Estimated by a model fitted to DFT

ML-estimated r2SCAN+rVV10 predicts that tetragonal MoSi₂(101) with a tetragonal YB₄(100) overlayer has an interface separation energy of 2.42 J/m^2.

ML-estimated r2SCAN+rVV10 predicts that orthorhombic SrCaGe(001) with a cubic InP(111)B overlayer has an interface separation energy of 1.58 J/m^2.

ML-estimated r2SCAN+rVV10 gives Pt(111) on V-ended cubic perovskite-structured SrVO₃(001) (remark: this method has passed no lab check, and failed one on pairs that react) a work of interfacial separation per unit area of 1.6 J/m^2.

ML-estimated r2SCAN+rVV10 predicts that vacancy-ordered double perovskite Cs₂ZrCl₆(110) with a monoclinic BiVO₄(010) overlayer has an interface separation energy of 0.25 J/m^2.

ML-estimated r2SCAN+rVV10 predicts that rhombohedral NaInSe₂(10-11) with a cubic CoGa(111) overlayer (remark: this method failed a lab check: work of separation) has an interface separation energy of 1.42 J/m^2.

ML-estimated r2SCAN+rVV10 gives cubic Xe(110) with a hexagonal Hf₅Si₃(10-10) overlayer (remark: this method failed a lab check: work of separation) an interface separation energy of 0.2 J/m^2.

ML-estimated r2SCAN+rVV10 gives cubic BaSnO₃(110) with a rhombohedral BaSiF₆(11-20) overlayer an interface separation energy of 0.56 J/m^2.

ML-estimated r2SCAN+rVV10 predicts that C15 LuIr₂(111) with a monoclinic NbSb₂(10-1) overlayer has an interface separation energy of 2.38 J/m^2.

ML-estimated r2SCAN+rVV10 predicts that orthorhombic Ru₂Si(010) with a cubic MgPd(110) overlayer has an interface separation energy of 3.43 J/m^2.

ML-estimated r2SCAN+rVV10 gives β-FeSi₂(010) with a tetragonal TeO₂(100) overlayer an interface separation energy of 1.22 J/m^2.

ML-estimated r2SCAN+rVV10 predicts that fcc Pt(111) with a bcc K(111) overlayer has an interface separation energy of 1.88 J/m^2.

ML-estimated r2SCAN+rVV10 gives L-Mg₂NF(001) with an α-Pt₂Si(112) overlayer (remark: this method failed a lab check: work of separation) an interface separation energy of 1.32 J/m^2.

ML-estimated r2SCAN+rVV10 predicts that Cd(0001) on valentinite-structured Sb₂O₃(100) (remark: this method failed a lab check: a work of adhesion's change between two substrates) has a work of interfacial separation per unit area of 0.19 J/m^2.

ML-estimated r2SCAN+rVV10 gives fcc Ag(110) with a hexagonal TiB₂(10-11) overlayer an interface separation energy of 2.16 J/m^2.

ML-estimated r2SCAN+rVV10 predicts that orthorhombic Nb₂B₃(111) with a hexagonal Hf(0001) overlayer has an interface separation energy of 4.19 J/m^2.

ML-estimated r2SCAN+rVV10 predicts that Ta(110) on FeB-structured TiSi(110) (remark: this method has passed no lab check, and failed one on pairs that react) has a work of interfacial separation per unit area of 3.61 J/m^2.

ML-estimated r2SCAN+rVV10 gives cubic BaNbO₃(110) with an α-Pt₂Si(100) overlayer an interface separation energy of 1.65 J/m^2.

ML-estimated r2SCAN+rVV10 predicts that I4/mcm Mo2B(101) on I4/mmm ZrH2(101) has an interface separation energy of 3.34 J/m^2.

ML-estimated r2SCAN+rVV10 predicts that tetragonal BaAu₂O₄(110) with a hexagonal FeSn(10-10) overlayer (remark: this method failed a lab check: work of separation) has an interface separation energy of 2.59 J/m^2.

ML-estimated r2SCAN+rVV10 gives orthorhombic RuB₂(100) with a tetragonal Nb₄O₅(100) overlayer an interface separation energy of 4.49 J/m^2.

ML-estimated r2SCAN+rVV10 gives cubic PtP₂(110) with a cubic Co₂MnSi(110) overlayer (remark: this method failed a lab check: work of separation) an interface separation energy of 3.14 J/m^2.

ML-estimated r2SCAN+rVV10 predicts that Fm-3m Co2FeAl(110) on Pnma SrSnO3(001) (remark: this method failed a lab check: work of separation) has an interface separation energy of 2.24 J/m^2.

ML-estimated r2SCAN+rVV10 predicts that orthorhombic Ag₂O₃(110) with a fcc Au(110) overlayer (remark: this method failed a lab check: work of separation) has an interface separation energy of 2.24 J/m^2.

ML-estimated r2SCAN+rVV10 gives rhombohedral HgIn(10-14) with a CrB-type TaB(111) overlayer an interface separation energy of 1.99 J/m^2.

ML-estimated r2SCAN+rVV10 predicts that trigonal AgScSe₂(0001) with an orthorhombic YGe₃(001) overlayer (remark: this method failed a lab check: work of separation) has an interface separation energy of 1.41 J/m^2.

ML-estimated r2SCAN+rVV10 predicts that Fm-3m Ni(111) on Fm-3m KI(110) (remark: this method failed a lab check: work of separation) has an interface separation energy of 0.54 J/m^2.

ML-estimated r2SCAN+rVV10 predicts that cubic VN(100) with a cubic ZrRh₃(110) overlayer has an interface separation energy of 3.13 J/m^2.

ML-estimated r2SCAN+rVV10 predicts that trigonal Ag₂BaS₂(0001) with a fcc Cu(111) overlayer (remark: this method failed a lab check: work of separation) has an interface separation energy of 1.36 J/m^2.

ML-estimated r2SCAN+rVV10 predicts that Mg(0001) on O-ended delafossite-structured PtCoO₂(01−11) (remark: this method has passed no lab check, and failed one on pairs that react) has a work of interfacial separation per unit area of 3.18 J/m^2.

ML-estimated r2SCAN+rVV10 predicts that tetragonal SnO₂(100) with a tetragonal NbTe₄(100) overlayer (remark: this method failed a lab check: work of separation) has an interface separation energy of 0.46 J/m^2.

ML-estimated r2SCAN+rVV10 gives tetragonal LaOCl(001) with an orthorhombic NiSi(001) overlayer (remark: this method failed a lab check: work of separation) an interface separation energy of 0.41 J/m^2.

ML-estimated r2SCAN+rVV10 gives hexagonal Zr(0001) with a C15 PrMg₂(110) overlayer an interface separation energy of 2.45 J/m^2.